{"formula": "Pm-3m Ti3AlN(100)/Pm-3m HfZn(100) interface", "xc": "ML-r2SCAN+rVV10", "minimum interfacial distance [Å]": 2.38}